Ag(001) on a MoSi-terminated Mo$_5$Si$_3$(110) substrate by ML-r2SCAN+rVV10 (remark: this method failed a lab check) -> interface separation energy 2.54 J m⁻²
Ca$_3$AsF$_3$ (space group I4$_1$32, no. 214), (100)-oriented surface by ML-DFT-r2SCAN -> ionization energy 3.27 eV
Ca$_8$CuSn$_2$ (space group C2/m, no. 12) by ML-DFT-r2SCAN -> predicted energy gap 0.00 eV
Ba$_5$SrCa$_2$Ga$_2$ (space group Cmmm, no. 65) by ML-revTPSS -> predicted energy gap 0.00 eV
Hf (space group P63/mmc), dilute Mo solute by ML-DFT-r2SCAN -> ΔH$_{sol}$ (elemental solute reference) 1.16 eV
CsRbGd2O4 (space group P-6m2) by ML-DFT-r2SCAN -> effective mass of a hole (m*$_h$) 4.5 mₑ
KGaP2O7(001) surface (space group P2_1/c, monoclinic), from the bulk band edges by ML-DFT-HSE06 -> ionization energy 8.73 eV
LiGaTe$_2$ (lithium gallium telluride) (space group I$\bar{4}$2d, no. 122), (110)-oriented surface by an ML model of the study of adsorption in HSE06+D4 (starting from r2SCAN's structures) -> E$_{ads}$ of CO (HSE06+D4) -0.46 eV
bilayer ThTe2 by ML-r2SCAN+rVV10 (remark: this method failed a lab check) -> separation energy per unit area 0.255 J m⁻²
TlSbAsO$_6$ (space group P312, no. 149) by ML-r2SCAN+rVV10 -> predicted energy gap 0.10 eV
bilayer of ScCl$_3$ by ML-r2SCAN+rVV10 (remark: this method failed a lab check) -> separation energy per unit area 0.162 J m⁻²
Hf2OBr2 (space group P63/mmc), (0001) surface by ML-r2SCAN+D4 -> specific surface energy 0.11 J m⁻²